Approximate values: calculated results with some random noise added.

Within approximate HSE06, the metastable trap depth Ec − Et (4+/3+) for the S_{O}–Si_{Ga} complex in β-gallium oxide comes to 4.54 eV.
Approximate r2SCAN with HSE06 band edges Schottky barrier to the conduction band for La2Ni3 in contact with AlN(0001) (remark: this method failed its lab check): 2.24 eV.
Evaluating the valence-band offset (ScPO4 minus SiC) for a tetragonal ScPO4(110)/4H SiC(11-20) stack with approximate r2SCAN+rVV10 with HSE06 band edges gives -4.44 eV.
Within the approximate r2SCAN+rVV10 with HSE06 band edges approximation, the conduction-band offset (In2O3 minus KF) for a cubic In2O3(100)/B1 KF(100) stack takes the value -4.85 eV.
For the Cu_{Zn}–In_{Zn} complex in wurtzite zinc oxide (P6_3mc, No. 186), we find the approximate HSE06 binding energy Eb for neutral defects (energy released on pairing) to be about -0.22 eV.
The table lists the approximate HSE06 binding energy Eb for p-type limit, EF = Ev (energy released on pairing) for the Cl_{Se}–Mo_{W} complex in 2H-tungsten diselenide as -0.22 eV.
